Surrogate-model predictions for known or invented materials (not calculations).

When the Ga0.5625In0.4375P/In0.5625Al0.3125Ga0.125As heterojunction on a (001) GaAs substrate is calculated with ML-HSE06 + SOC (remark: this method failed a lab check), the electron barrier from the first layer into the second is -0.32 eV.
We ran ML-HSE06 + SOC on the Ga0.6875In0.3125As/Al0.5625In0.4375As heterojunction on a (001) AlAs0.375Sb0.625 substrate (remark: this method failed a lab check) and found that its electron barrier from the first layer into the second is 0.59 eV.
We ran ML-HSE06 + SOC on In0.1875Al0.125Ga0.6875As/In0.625Ga0.375P on In0.0625Al0.9375As(001) (remark: this method failed a lab check) and found that its electron barrier from the first layer into the second is 0.12 eV.
We ran ML-HSE06 + SOC on the In0.9375Ga0.0625As0.25P0.75/In0.5Ga0.5As0.9375P0.0625 heterojunction on a (110) InP substrate (remark: this method failed a lab check) and found that its electron barrier from the first layer into the second is -0.18 eV.
We ran ML-HSE06 + SOC on In0.375Ga0.625As0.75P0.25/GaAs on GaAs(110) (remark: this method failed a lab check) and found that its electron barrier from the first layer into the second is 0.13 eV.
We ran ML-HSE06 + SOC on the Al0.9375Ga0.0625As0.3125Sb0.6875/Al0.125In0.875As heterojunction on a (001) GaAs0.375Sb0.625 substrate (remark: this method failed a lab check) and found that its electron barrier from the first layer into the second is -0.99 eV.
When InAs0.5625P0.4375/Al0.5Ga0.5As0.5625Sb0.4375 on InP(001) is calculated with ML-HSE06 + SOC (remark: this method failed a lab check), the electron barrier from the first layer into the second is 0.89 eV.
We ran ML-HSE06 + SOC on the Ga0.125In0.875As/In0.8125Al0.1875As0.9375Sb0.0625 heterojunction on a (001) InAs substrate (remark: this method failed a lab check) and found that its electron barrier from the first layer into the second is 0.23 eV.
We ran ML-HSE06 + SOC on the GaSb/In0.25Al0.75As0.1875Sb0.8125 heterojunction on a (110) GaSb substrate (remark: this method failed a lab check) and found that its electron barrier from the first layer into the second is 0.42 eV.
We ran ML-HSE06 + SOC on In0.5625Ga0.4375As/In0.5625Al0.4375As on Zn0.875Cd0.125Se(001) (remark: this method failed a lab check) and found that its electron barrier from the first layer into the second is 0.46 eV.
We ran ML-HSE06 + SOC on CdTe/MgSe0.0625Te0.9375 on Zn0.125Cd0.875Te(001) (remark: this method failed a lab check) and found that its electron barrier from the first layer into the second is 0.94 eV.
When Zn0.375Cd0.625Se/GaAs0.6875Sb0.3125 on CdS(001) is calculated with ML-HSE06 + SOC (remark: this method failed a lab check), the electron barrier from the first layer into the second is 0.22 eV.